Estimates for ideal, clean interfaces

At the ML-estimated r²SCAN+rVV10 level, WC-type ZrTe(101̄1)/trirutile-type Bi₂MgO₆(100) (remark: this method failed a lab check: work of separation) shows a work of separation per unit area of 5.87 J m-2. At the ML-estimated r²SCAN+rVV10 level, rhombohedral RhF₃(011̄2)/orthorhombic AlInN₂(010) [wurtzite (10-10)] shows a work of separation per unit area of 1.73 J m-2. At the ML-estimated r²SCAN+rVV10 level, P21/c Pt5Se4(001) on Pmmm KAuO2(011) (remark: this method failed a lab check: work of separation) shows a work of separation per unit area of 0.72 J m-2. At the ML-estimated r²SCAN+rVV10 level, tetragonal TaO₂(100)/tetragonal HfH₂(112) shows a work of separation per unit area of 1.92 J m-2. At the ML-estimated r²SCAN+rVV10 level, cubic TiC(100)/cubic Mo₃Ge(100) shows a work of separation per unit area of 3.08 J m-2. According to ML-estimated r²SCAN+rVV10, orthorhombic Nb₅B₆(010)/B2 PrHg(110) has a work of separation per unit area of 2.9 J m-2. According to ML-estimated r²SCAN+rVV10, Cmcm YGe3(021) on I4/m Zr5Te4(110) has a work of separation per unit area of 1.12 J m-2. According to ML-estimated r²SCAN+rVV10, monoclinic CuAl(001)/half-Heusler NbFeSb(110) (remark: this method failed a lab check: work of separation) has a work of separation per unit area of 2.61 J m-2. According to ML-estimated r²SCAN+rVV10, Cmcm ScGe(010) on Fm-3m Co2MnSi(211) has a work of separation per unit area of 3.19 J m-2. At the ML-estimated r²SCAN+rVV10 level, orthorhombic PtGe₂(101)/zircon-type ZrSiO₄(100) (remark: this method failed a lab check: work of separation) shows a work of separation per unit area of 0.81 J m-2. According to ML-estimated r²SCAN+rVV10, D019 Ti₃Al(0001)/cubic ScPd₃(111) has a work of separation per unit area of 4.34 J m-2. According to ML-estimated r²SCAN+rVV10, CsCl-type TbMg(100)/hexagonal ZrB₂(0001) has a work of separation per unit area of 4.04 J m-2. At the ML-estimated r²SCAN+rVV10 level, Pmn21 WTe2(001) on P63/mmc Mo2GaC(0001) shows a work of separation per unit area of 1.9 J m-2. According to ML-estimated r²SCAN+rVV10, orthorhombic NbB(001)/hexagonal V₂AlC(101̄0) has a work of separation per unit area of 2.73 J m-2. At the ML-estimated r²SCAN+rVV10 level, Cmcm NiB(010) on R3c LiNbO3(11-20) (remark: this method failed a lab check: work of separation) shows a work of separation per unit area of 0.97 J m-2. At the ML-estimated r²SCAN+rVV10 level, R3m BaTiO3(11-20) on R-3m KDyS2(10-14) shows a work of separation per unit area of 0.85 J m-2.